Estimated by a model fitted to DFT

{"compound": "Pm-3m SrMg(110) on P63/mmc MnTe(0001)", "method": "ML-estimated r²SCAN+rVV10", "remark": "this method failed a lab check: work of separation", "work of separation [J/m²]": 1.11}
{"compound": "orthorhombic LiC(011) on a cubic gallium nitride (110) substrate", "method": "ML-estimated r²SCAN+rVV10", "work of separation [J/m²]": 1.51}